These calculated values have been blurred a little, so none is exact.

Applied to Fe_i diffusion in gallium oxide Ga2O3 (C2/m, #12, β-phase, 2+ charge state, unpaired electrons: 4), approximate HSE06 hybrid DFT gives the migration barrier (along [0 1 0]) as 0.2 eV.
Modelling Sn migration by the interstitial mechanism in InGaZnO4 (P2/m, ordered crystalline, charge +4) (remark: In r2SCAN a form with the displaced host atom further from the guest, or the host further rearranged, lies up to 0.9 eV below the lowest compact form) with approximate HSE06 hybrid DFT, one finds that the migration barrier (along [0 1 0]) is 1.12 eV.
We report the approximate HSE06 hybrid DFT migration barrier (along [0 1 0]) for Cl_i diffusion in aluminum oxide Al2O3 (C2/m, #12, θ-phase, 1+ charge state) as 0.02 eV.
The migration barrier (in all three dimensions) obtained with approximate r2SCAN meta-GGA for Ti migration by the vacancy mechanism in ZnS (F-43m, zinc-blende, on Zn's site, paired with a vacancy of Zn, charge 0) is about 1.34 eV.
With approximate HSE06 hybrid DFT, the migration barrier (in all three dimensions) for N_i diffusion in ZrSiO4 (I4_1/amd, #141, zircon-type, 3- charge state) is 1.93 eV.
For vanadium migration by the vacancy mechanism in Ru (P63/mmc, hcp, on Ru's site, paired with a vacancy of Ru), approximate r2SCAN meta-GGA gives the migration barrier (in all three dimensions) as about 2.14 eV.
Note on Co_i diffusion in hafnium oxide HfO2 (P2_1/c, #14, monoclinic, 2+ charge state, unpaired electrons: 1) (remark: If the spin changes on the way, to 3 unpaired electrons, the barrier in r2SCAN could be as low as 3.10 eV; If the spin changes on the way, to 3 unpaired electrons, the barrier in HSE06 could be as low as 2.89 eV): migration barrier (along [1 0 1]) with approximate r2SCAN meta-GGA is 3.4 eV.
This section concerns vacancy-assisted diffusion of substitutional silicon on titanium sites in titanium oxide TiO2 (P4_2/mnm, #136, rutile, 4- charge state), whose migration barrier (in all three dimensions) in approximate HSE06 hybrid DFT is 2.29 eV.
Going by approximate r2SCAN meta-GGA, the migration barrier (in all three dimensions) for La migration by the vacancy mechanism in BAs (F-43m, zinc-blende, on B's site, paired with a vacancy of B, charge -3) should be about 2.96 eV.
Approximate r2SCAN meta-GGA puts the migration barrier (within the (0 0 1) plane) for vacancy-assisted diffusion of substitutional fluorine on oxygen sites in lanthanum oxide La2O3 (P-3m1, #164, hexagonal, 3+ charge state) (remark: The guest and the vacancy have formal charges of one sign, so they may repel, and be kept together only by the definition) at 0.53 eV.
We consider Cr migration by the interstitial mechanism in Si3N4 (P63/m, β-phase, charge +1, unpaired electrons: 5), for which the approximate r2SCAN meta-GGA migration barrier (along [0 0 1]) is about 0.53 eV.
Q: What is the approximate r2SCAN meta-GGA migration barrier (in all three dimensions) for Ni migration by the interstitial mechanism in Y3Al5O12 (Ia-3d, garnet, charge 0)? A: about 1.14 eV.
The approximate r2SCAN meta-GGA functional places the migration barrier (in all three dimensions) for vacancy-assisted diffusion of substitutional titanium on boron sites in BAs (F-43m, #216, zinc-blende, 2- charge state) (remark: In r2SCAN, at the lowest form, the triplet lies only +0.22 eV from the closed shell before it relaxes, and it has a path only in the smaller cell) at about 4.20 eV.
For the migration barrier (in all three dimensions) for vacancy-assisted diffusion of substitutional sulfur on selenium sites in zinc selenide ZnSe (F-43m, #216, zinc-blende, 2+ charge state), the approximate r2SCAN meta-GGA value is 1.66 eV.
The approximate HSE06 hybrid DFT value of the migration barrier (in all three dimensions) for vacancy-assisted diffusion of substitutional nitrogen on oxygen sites in aluminum oxide Al2O3 (R-3c, #167, corundum, 1- charge state) (remark: At the highest saddle the closed shell isn't the lowest electronic state) is 4.73 eV.
For vacancy-assisted diffusion of substitutional tantalum on hafnium sites in hafnium oxide HfO2 (P2_1/c, #14, monoclinic, 3- charge state), the approximate HSE06 hybrid DFT migration barrier (along [0 0 1]) is 3.57 eV.
According to approximate HSE06 hybrid DFT, the migration barrier (in all three dimensions) for Au_i diffusion in zinc selenide ZnSe (F-43m, #216, zinc-blende, 1+ charge state) equals about 0.13 eV.
Result for Zr_i diffusion in hafnium oxide HfO2 (P2_1/c, #14, monoclinic, 4+ charge state), approximate HSE06 hybrid DFT level, migration barrier (along [1 0 0]): 2.8 eV.
